However they are worded, all statements below give machine-learned estimates of the named method's results, not calculations or measurements. Some random noise has been added.

We report the estimated r2SCAN+rVV10 impurity-modified work of separation for the W (110)/NaF (001) interface with P at an areal density of 13.2 nm^-2 (remark: this method failed a lab check: a work of adhesion's change between two substrates) as 0.7 J m⁻².
Property: interfacial dopant segregation energy; system: interstitial Cu located at the SiGe (110)/La boundary (remark: an idealized interface); estimated r²SCAN value: about -1.57 eV.
Within the estimated HSE approximation, the interstitial trapping energy for a dopant-vacancy complex of composition S2V in elemental silicon-I after capturing interstitial O (remark: all defects neutral) takes the value 2.4 eV.
Our estimated r²SCAN estimate of the minimum segregation energy (interface minus semiconductor interior, at the most favourable site) for the H interstitial at the plane of contact between CaGe and SiGe (001) (remark: an idealized interface) is about -1.2 eV.
Evaluating the binding energy Eb (> 0 is attractive) for neutral defects for the gallium–copper complex (Ga_Zr–Cu_i) in ordered Hf0.5Zr0.5O2 (Pc, No. 7, an ordered alloy) with estimated HSE gives 5.17 eV.
Next is B at an interstitial site at the interface that Si (001) forms with amorphous Ga2O3 (remark: an idealized interface; a learned potential made the glass), where estimated r²SCAN puts the energy of segregation (dopant at the optimal interface site minus dopant in the semiconductor) at about -1.54 eV.
Estimated relaxed work of separation for Rh (111) on LaAlO3 (10-14) with N impurities at 9.1e14 cm⁻² trapped beneath the film (remark: this method failed a lab check: a work of adhesion's change between two substrates) (estimated r2SCAN+rVV10): 1.0 J m⁻².
We consider a vacancy of In next to Ge on In's site in InGaZnO4 (P2/m, an ordered alloy), for which the estimated HSE binding energy of the complex for neutral defects (positive means attraction) is about 2.5 eV.
The film-substrate work of separation (including relaxation, with the impurity remaining on the surface where it is more stable) for the Sb (0001)/ZnO (10-10) boundary decorated with 3.0 F atoms per square nanometre (remark: this method failed a lab check: a work of adhesion's change between two substrates), according to estimated r2SCAN+rVV10, is about 0.7 J m⁻².
The predicted binding energy for neutral defects (energy cost of separating the pair) for an O-on-N substitution complexed with a F-on-N substitution in hexagonal boron nitride, using estimated HSE, is 2.8 eV.
Note that the estimated HSE association energy (isolated defects minus complex) for neutral defects for a nearest-neighbor Sb(La)–Sc(La) pair in A-La2O3 is 0.6 eV.
For the association energy for neutral pair from neutral constituents (> 0 is attractive) for a B atom occupying a Hf lattice site next to interstitial Mo in monoclinic hafnium(IV) oxide, the estimated HSE value is 5.71 eV.
